Rough figures, taken from calculations and perturbed at random

Task: estimate the approximate HSE06 result for Si on Al's site next to Si on Al's site in α-Al2O3 (R-3c).
Answer: trap depth Ec − Et (2+/2-) 1.4 eV